These calculated values have been blurred a little, so none is exact

crystal  symmetry  system  theory  remark  result
corundum (Al2O3)  -  Hf on Al's site next to Y on Al's site  approximate HSE06  some electrons of Hf_Al–Y_Al(-2) may be the host's own; some electrons of Hf_Al–Y_Al(-3) may be the host's own  E(-2/-3) − E_VBM 8.23 eV
cubic BN  -  complex of one O atom in place of a host N atom and O on the N sublattice at nearest-neighbour separation  approximate HSE06  -  (+2/0) level measured from the valence band maximum 4.11 eV
4H-SiC  -  carbon atom at an interstitial site  approximate HSE06  -  transition level above valence band (0/-1) 2.52 eV
hexagonal La2O3  -  interstitial O paired with interstitial O  approximate HSE06  -  ε(-2/-4) above the valence band maximum 1.91 eV
diamond cubic Si  Fd-3m  nearest-neighbor pair of an O interstitial and a Si vacancy  approximate HSE06  -  +1/0 thermodynamic level (from VBM) -0.05 eV
Hf0.5Zr0.5O2 in hafnia's polar orthorhombic form, with Hf and Zr in alternate (001) planes  -  C in place of one O atom next to a Si_Hf substitution  approximate HSE06  -  thermodynamic charge transition level (+2/+1) from the valence band 3.28 eV
beta-Si3N4  P63/m  nearest-neighbour pair of the P-on-Si substitution and Mg at a site normally held by Si  approximate HSE06  -  E(+1/0) − E_VBM 0.49 eV
monoclinic HfO2  -  one Lu atom in place of a host Hf atom next to a vacancy left by a missing O atom  approximate HSE06  -  thermodynamic charge transition level (-1/-2) from the valence band 5.44 eV
hafnon (HfSiO4)  -  F on O's site next to interstitial H  approximate HSE06  -  transition level above valence band (+2/0) 3.9 eV
zinc-blende ZnSe  F-43m  Se vacancy next to an extra, interstitial H atom  approximate HSE06  -  +1/-1 charge-state transition energy above the VBM 1.53 eV
α-quartz SiO2  -  S_O substitution beside substitutional carbon on the silicon sublattice  approximate HSE06  C_Si–S_O(-2) can rearrange into a lower defect; some electrons of C_Si–S_O(-2) may be the host's own; C_Si–S_O can rearrange into a lower defect; the host may rearrange around C_Si–S_O(-2)  thermodynamic -1/-2 level above the valence band 7.35 eV
zinc-blende GaAs  F-43m  substitutional silicon on the gallium sublattice next to a missing gallium atom  approximate HSE06  -  E(-1/-2) − E_VBM 0.29 eV
monoclinic ZrO2  -  Si_Zr substitution  approximate HSE06  -  transition level for 0/-1 relative to the VBM 4.81 eV
zinc-blende BAs  -  Si on As's site next to interstitial H  approximate HSE06  -  0/-2 thermodynamic level (from VBM) 2.22 eV
CaF2  Fm-3m  Y replacing a Ca atom  approximate HSE06  the host may rearrange around Y_Ca(-1)  thermodynamic +1/-1 level above the valence band 8.47 eV
zinc-blende CdTe  -  Cl on Te's site next to Ga on Cd's site  approximate HSE06  -  E(+2/0) − E_VBM 1.03 eV
ZrSiO4  I41/amd  nearest-neighbor pair of a V_O vacancy and La in place of one Zr atom  approximate HSE06  -  thermodynamic +2/+1 level above the valence band 0.35 eV
β-Ga2O3  -  Ti_Ga substitutional defect as a nearest neighbour of Be occupying one Ga site  approximate HSE06  -  +1/0 thermodynamic level (from VBM) 1.08 eV
anatase TiO2  -  Nb on Ti's site next to Y on Ti's site  approximate HSE06  the host may rearrange around Nb_Ti–Y_Ti(+2)  +2/+1 thermodynamic level (from VBM) 0.82 eV
MgO  Fm-3m  1NN complex of one Li atom in place of a host Mg atom with the B_Mg substitutional defect  approximate HSE06  at or just beyond a band edge in HSE06  energy of the -1/-2 transition above the valence band top 5.98 eV